Machine-learning estimates, not calculations

ML-HSE06 run on 4H-SiC in P63mc, Li on C's site next to P on C's site (remark: shallow levels aren't counted) finished: trap level Et − Ev (+2/+1) = 0.7 eV
estimated HSE06 run on monoclinic HfO2, Re_{Hf}-Zr_{Hf} associate (remark: shallow levels aren't counted) finished: trap level Et − Ev (+2/+1) = 2.56 eV
surrogate HSE06 run on α-quartz SiO2 in P3221, F_{O}-Cu_{i} associate (remark: shallow levels aren't counted) finished: trap level Et − Ev (0/-2) = 7.12 eV
ML-estimated HSE06 run on hexagonal GaN, Li_{Ga}-Se_{N} associate (remark: shallow levels aren't counted) finished: trap level Et − Ev (+1/0) = 0.49 eV
estimated HSE06 run on ZnGaInO4 in P2/m, Al_{Ga}-K_{Ga} associate, modeled as an ordered alloy (remark: shallow levels aren't counted) finished: trap level Et − Ev (+2/+1) = 0.17 eV
surrogate HSE06 run on hexagonal BN, Br_{N}-S_{N} associate (remark: shallow levels aren't counted) finished: trap level Et − Ev (+3/+1) = 2.39 eV
ML-predicted HSE06 run on zinc blende Si0.5Ge0.5, I_{Si}-V_{Si} associate, modeled as an ordered alloy (remark: shallow levels aren't counted) finished: trap level Et − Ev (+1/0) = 0.35 eV
surrogate HSE06 run on wurtzite AlN in P63mc, Be_{i}-Na_{i} associate (remark: shallow levels aren't counted) finished: trap level Et − Ev (+1/-1) = 5.37 eV
estimated HSE06 run on HfZrO4 in Pc, Ca on Hf's site next to Ta on Hf's site, an ordered alloy (remark: shallow levels aren't counted) finished: trap level Et − Ev (+1/-1) = 1.01 eV
ML-predicted HSE06 run on zinc-blende GaAs in F-43m, O on As's site next to W on Ga's site (remark: shallow levels aren't counted) finished: trap level Et − Ev (+2/+1) = 0.69 eV
estimated HSE06 run on c-Si, Pd_{Si}-V_{Si} associate (remark: shallow levels aren't counted) finished: trap level Et − Ev (-1/-2) = 0.82 eV
ML-HSE06 run on 2H-MoS2, Cl_{S}-Li_{i} associate (remark: shallow levels aren't counted) finished: trap level Et − Ev (+1/0) = 1.3 eV
surrogate HSE06 run on α-Al2O3 in R-3c, Na on Al's site next to Sn on Al's site (remark: shallow levels aren't counted) finished: acceptor ionization energy (0/-1) = 1.13 eV
ML-predicted HSE06 run on CuAu-type In0.5Ga0.5As, Be_{Ga}-Cu_{In} associate, modeled as an ordered alloy (remark: shallow levels aren't counted) finished: trap level Et − Ev (-1/-2) = 0.3 eV
surrogate HSE06 run on β-Ga2O3, Mo_{Ga}-H_{i} associate (remark: shallow levels aren't counted) finished: trap level Et − Ev (+2/+1) = 2.72 eV
ML-predicted HSE06 run on ZrSiO4 in I41/amd, Hf_{Zr}-Ta_{Si} associate (remark: shallow levels aren't counted) finished: acceptor ionization energy (0/-1) = 5.45 eV
ML-HSE06 run on wurtzite BeO in P63mc, B on Be's site next to B on Be's site (remark: shallow levels aren't counted) finished: trap level Et − Ev (0/-2) = 7.71 eV
ML-HSE06 run on monoclinic ZrO2 in P21/c, Re_{Zr}-V_{O} associate (remark: shallow levels aren't counted) finished: trap level Et − Ev (+2/+1) = 3.4 eV
ML-predicted HSE06 run on 2H-WS2, Fe_{i}-O_{i} associate (remark: shallow levels aren't counted) finished: trap level Et − Ev (+1/0) = 0.38 eV
surrogate HSE06 run on HfSiO4 in I41/amd, Mo on Hf's site next to P on Si's site (remark: shallow levels aren't counted) finished: trap level Et − Ev (0/-2) = 5.76 eV
ML-estimated HSE06 run on sinoite (Si2N2O), Be_{Si}-C_{O} associate (remark: shallow levels aren't counted) finished: trap level Et − Ev (-2/-3) = 4.64 eV
ML-predicted HSE06 run on zinc blende AlAs, Ca_{Al}-Li_{Al} associate (remark: shallow levels aren't counted) finished: trap level Et − Ev (-2/-3) = 1.31 eV
ML-estimated HSE06 run on β-Si3N4 in P63/m, Te_{N}-O_{i} associate (remark: shallow levels aren't counted) finished: acceptor ionization energy (0/-1) = 2.2 eV
estimated HSE06 run on cubic BAs in F-43m, Zr on B's site next to a vacancy of As (remark: shallow levels aren't counted) finished: acceptor ionization energy (0/-1) = 1.67 eV
ML-estimated HSE06 run on α-quartz GeO2, C_{O}-Sc_{Ge} associate (remark: shallow levels aren't counted) finished: trap level Et − Ev (-1/-2) = 4.88 eV
estimated HSE06 run on hexagonal La2O3, oxygen vacancy paired with a vanadium interstitial defect (remark: shallow levels aren't counted) finished: trap level Et − Ev (-1/-2) = 4.85 eV
ML-HSE06 run on tetragonal rutile SnO2, Ga_{Sn}-Te_{O} associate (remark: shallow levels aren't counted) finished: trap level Et − Ev (+5/+3) = 0.95 eV
ML-predicted HSE06 run on cubic ZnS, Ga_{Zn}-N_{i} associate (remark: shallow levels aren't counted) finished: trap level Et − Ev (+1/0) = 0.74 eV
surrogate HSE06 run on diamond (C), Be_{i}-Mn_{i} associate (remark: shallow levels aren't counted) finished: trap level Et − Ev (+3/+2) = 0.48 eV
ML-predicted HSE06 run on MgO in Fm-3m, Hf_{Mg}-Y_{Mg} associate (remark: shallow levels aren't counted) finished: acceptor ionization energy (0/-1) = 6.39 eV
estimated HSE06 run on diamond-cubic Ge, Br_{Ge}-Cr_{i} associate (remark: shallow levels aren't counted) finished: trap level Et − Ev (+2/+1) = 0.13 eV
surrogate HSE06 run on C-type Sc2O3, Be_{Sc}-Zr_{Sc} associate (remark: shallow levels aren't counted) finished: trap level Et − Ev (+1/0) = 0.82 eV